Estimates, from a fitted model

Columns: ML-estimated heat of formation [eV/atom]; ML-estimated Knoop hardness [GPa]
Ag3AlF6 (silver hexafluoroaluminate) is -2.2, 2.65
HHfNO is -2.1, 10.1
TiGeO4 is -2.6, 11.1
SmHoTe3 is -1.6, 1.83
Co0.8Fe2.2Sn2S2 is -0.36, 4.81
Cu16.42Au3.94Ag0.06 is -0.05, 3.64
As4H4 is 0.14, 1.27
Bi4MnCa2As2 is -0.52, 1.74
KVCr2S2O12 is -2.0, 6.5
Cd0.93Cu0.07O is -1.3, 4.21
orthorhombic NaPO2 (#44) is -2.2, 2.63
Hg3Sr is -0.42, 1.21
BiSbSeBr4 is -0.61, 0.56
SnAg is -0.01, 1.10
orthorhombic CdEu (#63) is -0.40, 0.76
TaBaNO6 is -2.1, 2.48